Surrogate-model predictions

orthorhombic CaTi2O4 (001) with an orthorhombic LaRh (001) overlayer was studied in ML-r²SCAN+rVV10, where its separation work equals 1.69 J/m^2. hexagonal BaAgSb (10-12) with a cubic MgAg (110) overlayer was studied in ML-r²SCAN+rVV10 (remark: this method failed a lab check: work of separation), where its separation work equals 1.24 J/m^2. P63/mmc Nb2GaC(0001) on P63/mmc Zr(10-11) was studied in ML-r²SCAN+rVV10, where its separation work equals 4.27 J/m^2. Within ML-r²SCAN+rVV10, trigonal SrMg2Sb2 (10-11) with a trigonal CaCd2Sb2 (01-11) overlayer is found to have a separation work of 0.4 J/m^2. tetragonal NbGa3 (001) with a hexagonal NbN (10-11) overlayer was studied in ML-r²SCAN+rVV10, where its separation work equals 3.5 J/m^2. Within ML-r²SCAN+rVV10, R32 Ni3Se2(01-12) on Cc Cu2SiS3(010) (remark: this method failed a lab check: work of separation) is found to have a separation work of 0.28 J/m^2. Within ML-r²SCAN+rVV10, Pm-3m ZrRh3(110) on R-3m SrCN2(01-12) (remark: this method failed a lab check: work of separation) is found to have a separation work of 1.7 J/m^2. rhombohedral RbLuSe2 (0001) with a tetragonal TlInSe2 (100) overlayer was studied in ML-r²SCAN+rVV10, where its separation work equals 0.28 J/m^2. Within ML-r²SCAN+rVV10, orthorhombic Na2PtO2 (010) with a tetragonal RuO2 (100) overlayer (remark: this method failed a lab check: work of separation) is found to have a separation work of 1.41 J/m^2. Al3Sc(111) on Ta-ended Ta2N(10−11) (ε-Fe2N structure) was studied in ML-r²SCAN+rVV10 (remark: this method has passed no lab check, and failed one on pairs that react), where its ideal work of separation (W_sep) equals 3.5 J/m^2. Within ML-r²SCAN+rVV10, hexagonal LaCu2 (0001) with a tetragonal VNi3 (112) overlayer is found to have a separation work of 3.65 J/m^2. tetragonal TaO2 (101) with a hexagonal ScB2 (0001) overlayer was studied in ML-r²SCAN+rVV10, where its separation work equals 3.07 J/m^2. cubic PbSe (111) with an orthorhombic Cu2SnTe3 (121) overlayer was studied in ML-r²SCAN+rVV10 (remark: this method failed a lab check: work of separation), where its separation work equals 0.57 J/m^2. cubic Co (100) with a monoclinic CuAl (11-2) overlayer was studied in ML-r²SCAN+rVV10, where its separation work equals 3.71 J/m^2. Within ML-r²SCAN+rVV10, I41/amd Sn(110) on I41/amd YPO4(100) (remark: this method failed a lab check: work of separation) is found to have a separation work of 0.48 J/m^2. Within ML-r²SCAN+rVV10, cubic YB12 (100) with a tetragonal Nb3Si (100) overlayer is found to have a separation work of 4.48 J/m^2. cubic YNi2 (100) with a hexagonal NdGa2 (0001) overlayer was studied in ML-r²SCAN+rVV10, where its separation work equals 3.01 J/m^2. Pm-3m TiRu(110) on Fm-3m Pt(111) was studied in ML-r²SCAN+rVV10, where its separation work equals 5.72 J/m^2. cubic MgO (100) with a trigonal CdAs2O6 (10-10) overlayer was studied in ML-r²SCAN+rVV10, where its separation work equals 0.95 J/m^2. hexagonal BeO (0001)B with a hexagonal ZrNi3 (0001) overlayer was studied in ML-r²SCAN+rVV10 (remark: this method failed a lab check: work of separation), where its separation work equals 2.15 J/m^2. cubic YPt3 (100) with a cubic ZrN (100) overlayer was studied in ML-r²SCAN+rVV10, where its separation work equals 3.42 J/m^2. Within ML-r²SCAN+rVV10, Im-3m Ra(110) on P213 RhSi(110) is found to have a separation work of 1.83 J/m^2. P63/mmc V2AlC(10-10) on I41/amd ScPO4(100) was studied in ML-r²SCAN+rVV10 (remark: this method failed a lab check: work of separation), where its separation work equals 0.58 J/m^2. tetragonal RuO2 (100) with a tetragonal MnPt (001) overlayer was studied in ML-r²SCAN+rVV10, where its separation work equals 3.63 J/m^2. I41/a BaWO4(001) on Pnma SrSnO3(101) was studied in ML-r²SCAN+rVV10, where its separation work equals 1.34 J/m^2. Within ML-r²SCAN+rVV10, Fm-3m CoSi2(111) on P-3m1 AgScSe2(0001) (remark: this method failed a lab check: work of separation) is found to have a separation work of 1.39 J/m^2. Within ML-r²SCAN+rVV10, cubic Au (111) with a monoclinic ZrTe3 (001) overlayer is found to have a separation work of 0.84 J/m^2. Within ML-r²SCAN+rVV10, hexagonal Er (0001) with a cubic ZrRh3 (111) overlayer is found to have a separation work of 4.05 J/m^2. orthorhombic NaMgF3 (010) with a cubic LaRu2 (100) overlayer was studied in ML-r²SCAN+rVV10 (remark: this method failed a lab check: work of separation), where its separation work equals 0.88 J/m^2. Within ML-r²SCAN+rVV10, tetragonal ZnSiAs2 (110) with a monoclinic Bi2In4S9 (001) overlayer is found to have a separation work of 1.03 J/m^2. cubic Ac (100) with an orthorhombic AuSn4 (010) overlayer was studied in ML-r²SCAN+rVV10, where its separation work equals 2.38 J/m^2. Within ML-r²SCAN+rVV10, orthorhombic MoP2 (010) with a rhombohedral HgIn (01-12) overlayer is found to have a separation work of 1.35 J/m^2.